Machine-learning estimates, not calculations

* I41/amd Sn(100) on R-3c Zr3O(11-23): estimated r²SCAN+rVV10 W_sep 2.76 J m-2
* Pm-3m RuAl(110) on Pm-3m TlBr(110): estimated r²SCAN+rVV10 (remark: this method failed a lab check: work of separation) W_sep 0.97 J m-2
* Fm-3m NiSi2(110) on I4/mmm In(001): estimated r²SCAN+rVV10 W_sep 1.24 J m-2
* P4/mmm TiAlN2(001) [rock salt (100)] on Fm-3m LiF(100): estimated r²SCAN+rVV10 (remark: this method failed a lab check: work of separation) W_sep 1.87 J m-2
* P21/m TaSe3(10-1) on P63/mmc Zr(10-10): estimated r²SCAN+rVV10 W_sep 2.45 J m-2
* ZrRh3(111) [Pm-3m] grown on SnSb2Te4(0001) [R-3m]: estimated r²SCAN+rVV10 (remark: this method failed a lab check: work of separation) W_sep 2.21 J m-2
* MgSiAs2(100) [I-42d] grown on Rb2Te(111) [Fm-3m]: estimated r²SCAN+rVV10 W_sep 0.7 J m-2
* Fm-3m Cu(111) on Pm-3m RuAl(110): estimated r²SCAN+rVV10 W_sep 3.7 J m-2
* Nb(110)/C-terminated WC(0001) interface: estimated r²SCAN+rVV10 (remark: this method has passed no lab check, and failed one on pairs that react) W_sep 7.92 J m-2
* Na(111) [Im-3m] grown on W2C(101) [Pbcn]: estimated r²SCAN+rVV10 W_sep 1.59 J m-2
* P63/mmc InSe(0001) on P63/mmc LaSeF(0001): estimated r²SCAN+rVV10 W_sep 0.34 J m-2
* Co(0001) [P6_3/mmc] grown on TiSi(110) [Pnma]: estimated r²SCAN+rVV10 W_sep 3.52 J m-2
* I4/mmm In(110) on P-3m1 BaMg2Bi2(10-11): estimated r²SCAN+rVV10 (remark: this method failed a lab check: work of separation) W_sep 0.63 J m-2
* MnAl(001) [P4/mmm] grown on PbSe(110) [Fm-3m]: estimated r²SCAN+rVV10 (remark: this method failed a lab check: work of separation) W_sep 1.46 J m-2
* Pt(001)/AlF3(11−20) interface: estimated r²SCAN+rVV10 (remark: this method failed a lab check: a work of adhesion's change between two substrates) W_sep 0.28 J m-2
* NbN(10-12) [P-6m2] grown on MnAl(001) [P4/mmm]: estimated r²SCAN+rVV10 W_sep 4.01 J m-2
* ZrTe2(0001) [P-3m1] grown on RbHoS2(0001) [R-3m]: estimated r²SCAN+rVV10 (remark: this method failed a lab check: work of separation) W_sep 0.29 J m-2
* AuSn(10-10) [P6_3/mmc] grown on In(101) [I4/mmm]: estimated r²SCAN+rVV10 W_sep 1.11 J m-2
* KLaTe2(10-14) [R-3m] grown on ZnSb2O6(100) [P4_2/mnm]: estimated r²SCAN+rVV10 W_sep 1.1 J m-2
* FeSe2(001) [Pnnm] grown on BiNbO4(100) [Pnna]: estimated r²SCAN+rVV10 W_sep 1.26 J m-2
* ZrRh3(100) [Pm-3m] grown on BN(0001) [P6_3/mmc]: estimated r²SCAN+rVV10 (remark: this method failed a lab check: work of separation) W_sep 0.88 J m-2
* Pm-3m SrHg(100) on P-43m Cu3NbS4(100): estimated r²SCAN+rVV10 (remark: this method failed a lab check: work of separation) W_sep 1.83 J m-2
* YSi2(001) [I4_1/amd] grown on LaRhO3(001) [Pnma]: estimated r²SCAN+rVV10 (remark: this method failed a lab check: work of separation) W_sep 2.55 J m-2
* Pt3Si(10-1) [C2/m] grown on MoN(10-11) [P6_3mc]: estimated r²SCAN+rVV10 W_sep 3.37 J m-2